Surrogate-model predictions

| compound | case | method | remark | 0/-2 charge-state transition energy above the VBM [eV] |
|---|---|---|---|---|
| monoclinic HfO2 | extra, interstitial Li atom beside a F interstitial | estimated HSE06 | shallow levels aren't counted | 5.68 |